Zr6MnZn5 (P4/mmm) | ML-r²SCAN | cohesive energy of the solid 3.97 eV/atom
tetragonal Fe$_5$MnRh$_2$ (I4/mmm, tetragonal) | ML-r²SCAN | optical reflectivity R at 550 nm 57.0 %